Estimates, from a fitted model

Columns: ML-estimated band gap [electronvolts]; ML-estimated high-frequency dielectric constant; ML-estimated bulk modulus [GPa]; ML-estimated coefficient of thermal conductivity [W/(m K)]; ML-estimated θ_D [K]
Lu0.8Nd0.2PO4 (I41/amd): 8.36, 3.05, 160, 6.5, 480
Mn2Cu2PS5: 2.41, 6.7, 72, 1.7, 300
La3NaSe5: 2.10, 7.4, 56, 1.1, 230
Al3Fe3In2O12: 2.26, 4.10, 190, 7.1, 590
Zn2MoCl2O3: 3.08, 3.60, 40, 3.1, 260
RbSbP2S6: 2.85, 5.3, 18, 0.9, 200
PrGaH6: 2.75, 6.0, 44, 2.7, 400
TiZnWO6: 3.17, 5.2, 170, 3.0, 470
NaBi(Se2O5)2: 3.59, 3.96, 33, 1.0, 250
Bi3Se2Br0.3N0.7O11: 3.52, 4.35, 51, 0.9, 230
Li2RuS3: 0.47, 11.7, 54, 2.9, 320
Ca0.92Cd0.08Br2: 6.07, 3.05, 21, 1.2, 180
BaMn2Sb1.94Si0.06: 0.42, 13.1, 37, 1.7, 200
TaAg2CuN4: 1.63, 8.1, 110, 2.7, 260
Cs2SnBr3Cl3: 3.52, 3.00, 11, 0.58, 120
Rb3Lu3Yb4O12: 3.98, 3.60, 100, 2.7, 340